These calculated values have been blurred a little, so none is exact.

For the binding energy (positive if they attract) (between neutral defects) for the N_O–Li_i pair in ZnO, the approximate HSE06 value is about 1.54 eV.
Q: What is the approximate HSE06 binding energy (positive if they attract) (between neutral defects) for the Y_Hf–H_i pair in polar orthorhombic HfO2 (Pca21, no. 29)? A: about 4.68 eV.
Next is the B_Ga–Mg_Ga pair in GaN, where approximate HSE06 puts the binding energy (positive if they attract) (between neutral defects) at 1.3 eV.
System: the As_Si–B_C pair in 4H-SiC; functional: approximate HSE06; binding energy (positive if they attract) (between neutral defects): 4.06 eV.
If you need the binding energy (positive if they attract) (between neutral defects) for the Be_In–P_In pair in InP, approximate HSE06 gives about 1.95 eV.
Q: What is the approximate HSE06 binding energy (positive if they attract) (between neutral defects) for the Al_Zn–Na_Zn pair in sphalerite (ZnS)? A: 3.8 eV.
The approximate HSE06 prediction for the binding energy (positive if they attract) (between neutral defects) of the Ca_Al–Zr_Al pair in AlN is 3.89 eV.
For the binding energy (positive if they attract) (between neutral defects) of Al on Zr's site next to N on O's site in monoclinic ZrO2 (P21/c) (remark: the host may rearrange around Al_Zr–N_O(0)), approximate HSE06 yields about 1.94 eV.
For a system consisting of Si on Ga's site next to a vacancy of In in CuAu-I ordered InGaAs2 (P-4m2, an ordered alloy) (remark: Si_Ga–v_In can rearrange into a lower defect; v_In can rearrange into a lower defect), the approximate HSE06 binding energy (positive if they attract) (between neutral defects) is 0.44 eV.
Turning to the C_S–H_i pair in 2H-MoS2 (P63/mmc, no. 194), the approximate HSE06 binding energy (positive if they attract) (between neutral defects) amounts to about 2.89 eV.
What does approximate HSE06 give for the binding energy (positive if they attract) (between neutral defects) of the C_As–Si_Ga pair in GaAs? about 2.04 eV.
Note on the Nb_Sn–Zn_Sn pair in rutile SnO2: binding energy (positive if they attract) (between neutral defects) with approximate HSE06 is about 3.09 eV.
This section concerns the P_C–O_i pair in 4H-SiC, whose binding energy (positive if they attract) (between neutral defects) in approximate HSE06 is about 0.14 eV.
As for a vacancy of N next to interstitial H in h-BN (P63/mmc), the binding energy (positive if they attract) (between neutral defects) with approximate HSE06 comes out at about 4.29 eV.
Approximate HSE06 puts the binding energy (positive if they attract) (between neutral defects) for the Si_Hf–H_i pair in ordered Hf0.5Zr0.5O2 (Pc, no. 7, an ordered alloy) at about 1.50 eV.
For the Ti_Zr–v_Zr pair in m-ZrO2 (remark: the host may rearrange around Ti_Zr–v_Zr(0); Ti_Zr–v_Zr can rearrange into a lower defect; the host may rearrange around v_Zr(0); v_Zr can rearrange into a lower defect), we find the approximate HSE06 binding energy (positive if they attract) (between neutral defects) to be about 0.44 eV.
System: the Si_C–N_i pair in 4H-SiC (remark: Si_C–N_i(0) is lower with its parts further apart; Si_C–N_i can rearrange into a lower defect; N_i can rearrange into a lower defect); functional: approximate HSE06; binding energy (positive if they attract) (between neutral defects): about -0.05 eV.
